Machine-learning estimates for real and hypothetical materials

With ML-r²SCAN, we obtain for Sr2Ca3MnS6 (Pmmn) (remark: without LO-TO splitting) a highest-frequency Γ mode without LO–TO splitting of 303 cm⁻¹.
With ML-r²SCAN+U, we obtain for SnHfCaO4 (Imma, No. 74) (remark: without LO-TO splitting) a highest-frequency Γ mode without LO–TO splitting of 647 cm⁻¹.
With ML-r²SCAN+rVV10, we obtain for CrZn4N4S (P1, No. 1) (remark: without LO-TO splitting) a highest-frequency Γ mode without LO–TO splitting of 831 cm⁻¹.
Calculations on HgBeSe4C4N4 (I-4, No. 82) with ML-r²SCAN (remark: without LO-TO splitting) yield a highest-frequency Γ mode without LO–TO splitting of 2267 cm⁻¹.
Calculations on PdMnS4 (Imma, No. 74) with ML-r²SCAN (remark: without LO-TO splitting) yield a highest-frequency Γ mode without LO–TO splitting of 383 cm⁻¹.
With ML-r²SCAN+rVV10, we obtain for CaTl2Cl8 (I41/acd) (remark: without LO-TO splitting) a highest-frequency Γ mode without LO–TO splitting of 322 cm⁻¹.
Calculations on Th2CaO5 (C2/c, No. 15) with ML-r²SCAN (remark: without LO-TO splitting) yield a highest-frequency Γ mode without LO–TO splitting of 630 cm⁻¹.
Calculations on Hf2NiO6 (P321, No. 150) with ML-r²SCAN+U (remark: without LO-TO splitting) yield a highest-frequency Γ mode without LO–TO splitting of 779 cm⁻¹.
With ML-r²SCAN, we obtain for OsK4O6 (R-3c, No. 167) (remark: without LO-TO splitting) a highest-frequency Γ mode without LO–TO splitting of 780 cm⁻¹.
With ML-r²SCAN, we obtain for ZrBe2Gd2O7 (P-421m, No. 113) (remark: without LO-TO splitting) a highest-frequency Γ mode without LO–TO splitting of 915 cm⁻¹.
Calculations on WAl2O5 (P-1, No. 2) with ML-r²SCAN (remark: without LO-TO splitting) yield a highest-frequency Γ mode without LO–TO splitting of 831 cm⁻¹.
Calculations on Co2MnS3 (Pnma, No. 62) with ML-r²SCAN+rVV10 (remark: without LO-TO splitting) yield a highest-frequency Γ mode without LO–TO splitting of 368 cm⁻¹.
Calculations on PaAgNa2S4 (P2/m, No. 10) with ML-r²SCAN+rVV10 (remark: without LO-TO splitting) yield a highest-frequency Γ mode without LO–TO splitting of 322 cm⁻¹.
Calculations on Ag3Sb (Pmmn) with ML-r²SCAN (remark: without LO-TO splitting) yield a highest-frequency Γ mode without LO–TO splitting of 139 cm⁻¹.
Calculations on TlBrO4 (Pnma, No. 62) with ML-r²SCAN (remark: without LO-TO splitting) yield a highest-frequency Γ mode without LO–TO splitting of 910 cm⁻¹.
With ML-r²SCAN+U, we obtain for SnBa2Te2F2 (P-4m2, No. 115) (remark: without LO-TO splitting) a highest-frequency Γ mode without LO–TO splitting of 231 cm⁻¹.
With ML-r²SCAN, we obtain for Sr4Y5 (Pnma, No. 62) (remark: without LO-TO splitting) a highest-frequency Γ mode without LO–TO splitting of 154 cm⁻¹.
Calculations on NiTi(TaO4)2 (P1) with ML-r²SCAN+U (remark: without LO-TO splitting) yield a highest-frequency Γ mode without LO–TO splitting of 880 cm⁻¹.
With ML-r²SCAN+rVV10, we obtain for Sr2S3 (C2/m, No. 12) (remark: without LO-TO splitting) a highest-frequency Γ mode without LO–TO splitting of 407 cm⁻¹.
Calculations on CaMnB2O6 (R-3, No. 148) with ML-r²SCAN+U (remark: without LO-TO splitting) yield a highest-frequency Γ mode without LO–TO splitting of 1246 cm⁻¹.
Calculations on AgMo2O13P3 (P21/c, No. 14) with ML-r²SCAN+U (remark: without LO-TO splitting) yield a highest-frequency Γ mode without LO–TO splitting of 1230 cm⁻¹.
Calculations on Co3Y9N2 (P-3m1, No. 164) with ML-r²SCAN (remark: without LO-TO splitting) yield a highest-frequency Γ mode without LO–TO splitting of 401 cm⁻¹.
With ML-r²SCAN, we obtain for ScHfSbO6 (P42nm) (remark: without LO-TO splitting) a highest-frequency Γ mode without LO–TO splitting of 787 cm⁻¹.
Calculations on CdCa2SeO6 (P-1, No. 2) with ML-r²SCAN (remark: without LO-TO splitting) yield a highest-frequency Γ mode without LO–TO splitting of 731 cm⁻¹.
With ML-r²SCAN, we obtain for YLuAs2O8 (I-4m2, No. 119) (remark: without LO-TO splitting) a highest-frequency Γ mode without LO–TO splitting of 901 cm⁻¹.
With ML-r²SCAN+U, we obtain for brownmillerite Co2Sr2O5 (Ima2, No. 46) (remark: without LO-TO splitting) a highest-frequency Γ mode without LO–TO splitting of 673 cm⁻¹.
With ML-r²SCANh, we obtain for Al2Ge2O7 (C2/m, No. 12) (remark: without LO-TO splitting) a highest-frequency Γ mode without LO–TO splitting of 1064 cm⁻¹.
With ML-HSE, we obtain for Ga2Zr2O7 (R3) (remark: without LO-TO splitting) a highest-frequency Γ mode without LO–TO splitting of 791 cm⁻¹.
With ML-r²SCAN, we obtain for La3Na4Ge3O12Br (P-43n, No. 218) (remark: without LO-TO splitting) a highest-frequency Γ mode without LO–TO splitting of 806 cm⁻¹.
With ML-r²SCAN, we obtain for EuBaF4 (P21/m, No. 11) (remark: without LO-TO splitting) a highest-frequency Γ mode without LO–TO splitting of 354 cm⁻¹.
With ML-r²SCAN, we obtain for AgC3O3N2H3S (P21/c) (remark: without LO-TO splitting) a highest-frequency Γ mode without LO–TO splitting of 3375 cm⁻¹.
Calculations on HfNb3V5MoO25 (P4/mmm) with ML-r²SCAN+rVV10 (remark: without LO-TO splitting) yield a highest-frequency Γ mode without LO–TO splitting of 1084 cm⁻¹.